Learned estimates of DFT results:

[ML-DFT (r2SCAN)] AuPb2 on CdTe(001): interface energy E_int = 0.36 J m⁻²